Estimated by a model fitted to DFT

Q: What does estimated r²SCAN+rVV10 give for orthorhombic FeB(001) with a L12 NbIr3(110) overlayer?
A: The ideal work of separation (W_sep) is 4.6 J m-2.

Task: estimate the estimated r²SCAN+rVV10 result for cubic ZnS(111)B with an A15 Nb3Au(111) overlayer (remark: this method failed a lab check: work of separation).
Answer: ideal work of separation (W_sep) 2.4 J m-2

Task: estimate the estimated r²SCAN+rVV10 result for cubic Si(111) with a bcc Li(111) overlayer (remark: this method failed a lab check: work of separation).
Answer: ideal work of separation (W_sep) 2.4 J m-2

Q: What does estimated r²SCAN+rVV10 give for hexagonal Ti2AlC(0001) with a cementite-type Cr3C(010) overlayer?
A: The ideal work of separation (W_sep) is 5.4 J m-2.